Output of a DFT surrogate for known or invented materials

Crystal; Symmetry; Functional; Bulk modulus [GPa]
B6AsPS6O6; P21/c; ML-r2SCAN; 12.8
Ba3Pt2Zn9; Immm, No. 71; ML-r2SCAN; 48.5